The following values are all machine-learning estimates of the named functional's results, rather than calculations or measurements. Some random noise has been added.

With the ML-estimated HSE06 functional, the binding energy (energy released on pairing) for neutral pair from neutral constituents for H on O's site next to interstitial C in HfZrO4 (Pc, an ordered alloy) works out to 1.1 eV.
Note that the ML-estimated HSE06 binding energy for neutral pair from neutral constituents (positive means attraction) for S on Si's site next to Sc on Si's site in diamond cubic Si (Fd-3m) is 2.7 eV.
At the ML-estimated HSE06 level, the binding energy for neutral defects (isolated defects minus complex) for the Au–Ba complex (Au_Ga–Ba_Ga) in gallium arsenide GaAs is about 1.0 eV.
This section concerns ruthenium at an interstitial site bound to the vacancy-dopant cluster Si3V in diamond-cubic germanium (No. 227), whose incremental binding energy (separate cluster and interstitial minus the combined complex, all neutral) in ML-estimated HSE06 is 4.9 eV.
The ML-estimated r2SCAN+rVV10 work of separation (relaxed separated slabs minus the joined interface, per unit area, with the impurity on its preferred side) for TiAl(101) on polar orthorhombic hafnia-structured HfO2(210) with carbon at 0.44 monolayer coverage where the two meet (remark: this method failed a lab check: a work of adhesion's change between two substrates) is 1.75 J/m².
Evaluating the E_bind (energy cost of separating the pair) for neutral defects for a Nbᵢ-Znᵢ pair in 3C-silicon carbide (F-43m) with ML-estimated HSE06 gives 1.6 eV.
For Nb(110)/NbO(110) with oxygen at a coverage of 0.38 ML between film and substrate (remark: not checked against measurements), we find the ML-estimated r2SCAN relaxed adhesion energy (work per area to split the interface, minimized over which surface keeps the impurity) to be about 2.6 J/m².
Using ML-estimated r2SCAN+rVV10, we find that the interfacial work of separation (both surfaces relaxed, impurity retained by the one that binds it more strongly) for K(110) on TiSi(001) with 1.3e15 atoms/cm² of sulfur where the two meet (remark: this method has passed no lab check, and failed one on pairs that react) is 1.8 J/m².
ML-estimated HSE06 predicts the E_bind (isolated defects minus complex) for neutral defects for Cd on Si's site next to Fe on Si's site in diamond cubic Si (Fd-3m) to be 0.48 eV.
The ML-estimated HSE06 prediction for the binding energy (positive if they attract) (between neutral defects) of a zinc–hydrogen defect pair (Znᵢ–H(Ge)) in zinc-blende SiGe (modeled as an ordered alloy) is about 3.9 eV.
For the dopant segregation energy (positive if the dopant prefers the semiconductor interior to every interface site) of the Lu3Si5/Si(111) heterointerface hosting substitutional aluminum (remark: an idealized interface), ML-estimated r2SCAN yields -1.0 eV.
According to ML-estimated HSE06, the attachment energy (one extra neutral interstitial joining a neutral cluster, positive if bound) for boron at an interstitial site added to a complex of one vacancy and one B on adjoining lattice sites in diamond-cubic germanium (Fd3̄m) equals 5.7 eV.
For Ba on Si's site next to In on Si's site in zinc-blende SiGe (F-43m, an ordered alloy), the ML-estimated HSE06 Eb for neutral defects (isolated defects minus complex) is 0.6 eV.
For an extra platinum atom between lattice sites trapped by a cluster of one As substituted next to a vacancy in Si-I, the trap binding energy (last interstitial only, all species neutral, positive if trapped) at the ML-estimated HSE06 level of theory is about 4.6 eV.
What does ML-estimated HSE06 give for the association energy (neutral pair from neutral constituents, isolated defects minus complex) of Si on O's site next to interstitial Zr in β-Ga2O3 (C2/m)? about 1.0 eV.
